Surrogate-model predictions

According to ML-r2SCAN, molybdenum migration by the interstitial mechanism in AlAs in F-43m (zinc-blende, charge +3) has an activation energy for migration of 1.81 eV. At the surrogate HSE06 level, a complex of Ag occupying one Ga site and a single Si atom replacing Ga at nearest-neighbour separation in β-Ga2O3 in C2/m shows a complex binding energy, Ag_Ga(0) + Si_Ga(+1) → Ag_Ga–Si_Ga(+1) of 0.34 eV. According to estimated HSE06, a complex of interstitial Be and a single Sn atom replacing Si at nearest-neighbour separation in silicon has an association energy for Sn_Si(0) + Be_i(0) → Sn_Si–Be_i(0) of 0.24 eV. At the ML-predicted HSE06 level, a nearest-neighbor pair of a Cr_i interstitial and a Co atom at an interstitial site in molybdenite (MoS2) in P63/mmc shows a binding energy (Fermi level at the valence band's top) of -0.64 eV. At the ML-estimated HSE06 level, the F_Se-Mg_Zn complex in zinc-blende ZnSe in F-43m shows a binding energy for E_F pinned at the valence band's top of 0.46 eV. At the ML-HSE06 level, the As_S-K_Zn complex in zinc-blende ZnS in F-43m (remark: shallow levels aren't counted) shows a ε(+2/0) − E_V of 0.29 eV. At the surrogate HSE06 level, the Ga_O-V_La complex in A-type La2O3 (remark: shallow levels aren't counted) shows a transition level for -2/-3 relative to the VBM of 3.84 eV. At the ML-HSE06 level, a single Ba atom replacing Hf directly beside C on the Hf sublattice in monoclinic HfO2 (remark: shallow levels aren't counted) shows a E(0/-2) − E_VBM of 1.95 eV. At the ML-estimated HSE06 level, the Ag_Zr-Ag_Zr complex in monoclinic ZrO2 in P21/c shows a binding energy (positive if they attract) (Ag_Zr(-2) + Ag_Zr(-2) → Ag_Zr–Ag_Zr(-4)) of 0.25 eV. According to ML-predicted HSE06, a nearest-neighbor pair of a Be interstitial and Be on the Hf site in hafnon, HfSiO4 (remark: shallow levels aren't counted) has a 0/-2 thermodynamic level (from VBM) of 6.14 eV. According to surrogate r2SCAN, the N interstitial, q = +3 in rhombohedral LaAlO3 has a migration enthalpy of 0.91 eV. At the surrogate HSE06 level, Sc on Ga's site next to interstitial Cl in wurtzite GaN in P63mc shows a binding energy of the neutral pair of 0.56 eV.